According to ML-SCAN, ordered YFeTe1.5S1.5 in P-1, no. 2 has a predicted band gap Eg of 0.26 eV. According to ML-r2SCAN with HSE06 band edges, Pb-site Li (LiPb) in Pb3GeO5 in P21, no. 4 (remark: further charges may be stable) has an ε(−/0) − Ev of 0.71 eV. At the ML-HSE06 level, SrIr2GaAs in P4/nmm shows a predicted band gap Eg of 0.00 eV. At the ML-r2SCAN+D3 level, amorphous S0.77Ge0.14Sb0.09 (remark: a learned potential made the glass) shows a predicted Eg (without band tails) of 2.11 eV.